formula; space group; case; theory; remark; result
ZrZn₂Ge₂; #63; (131) face; ML-r2SCAN+rVV10; -; WF 4.42 eV
amorphous copper-tungsten-hydrogen (61 at.% Cu, 5 at.% W and 34 at.% H, 2.886 g/cc); -; -; ML-r2SCAN+rVV10; a learned potential made the glass; elastic modulus 226 GPa
Ba₂TaCd₄Pd₄Pt₈; #139; -; ML-r2SCAN; -; ρ(300 K) 21.7 μΩ cm
Ni2BiNbO6; C2/m; (20-1) surface; ML-r2SCAN; -; IP 5.13 eV
MgCrInF₉; #6; -; ML-r2SCAN+U; without LO-TO splitting; maximum zone-center phonon frequency (no LO-TO splitting) 675 cm⁻¹
amorphous Ca72Cu28; -; -; ML-r2SCAN; a learned potential made the glass; mass per unit volume 2.41 g/cc
Pb(001) on BaO(110) (rock salt structure); -; -; ML-r2SCAN+rVV10 with HSE06 band edges; -; φBn 0.59 eV
Ac3Se2O; P-1; -; ML-r2SCAN+rVV10; -; compression modulus 63 GPa
Y₂GeO₅; #15; -; ML-r2SCAN; -; direction-averaged coefficient of linear thermal expansion (CLTE) at room temperature 5.7 10⁻⁶/K
Nb₂Rh₂InBi; #122; at a temperature of 300 K; ML-r2SCAN+rVV10; -; κ_lat without phonon-isotope scattering 10.8 W/m·K
stetindite (CeSiO₄); -; -; ML-HSE06, on the structure from r2SCANh; -; ε∞ (HSE06) 4.45
β-AlGaO3/β-Al1.5In0.5O3 on β-Al0.75In0.25GaO3(010); -; -; an ML model of a dielectric-dependent hybrid + SOC; this method failed a lab check; valence-band edge of β-AlGaO₃ above that of β-Al₁.₅In₀.₅O₃ 0.25 eV
Pd; #225; single aluminum impurity atom; ML-r2SCAN; -; enthalpy of solution from the pure element -2.68 eV
TiAuB₂; #123; -; ML-r2SCAN; -; compression modulus 214 GPa
V₄H₄Li₂O₆; #14; -; ML-r2SCAN+rVV10; -; compression modulus 127 GPa
amorphous SiO2/HfO2 with an oxide layer of 50% Eu and 50% Ho, at 10.9×10¹⁴ cations/cm²; -; -; ML-r2SCAN; "a learned potential made the glass; this method failed a lab check; the HfO2 is largely crystalline"; Vth change -0.395 V